Properties predicted by machine learning for known or invented materials:

ML-r2SCAN meta-GGA gives ordered Na1.5Li0.5TiO3 (C2/m, #12) an estimated bandgap of 3.65 eV.
ML-r2SCAN meta-GGA gives AgMgAsO4 (Cmcm, #63) (remark: without LO-TO splitting) a highest optical phonon frequency at Γ of 848 cm⁻¹.
ML-r2SCAN+rVV10 with HSE06 band edges gives Pm-3m BaNbO3(111) on P-3m1 CaO2H2(0001) (remark: this method failed a lab check) an n-type barrier height of 1.03 eV.
ML-r2SCAN+rVV10 gives Mo(110) on Pd-ended PdCoO2(0001) (delafossite structure) (remark: this method failed a lab check) a work of interfacial separation per unit area of 5.65 J/m^2.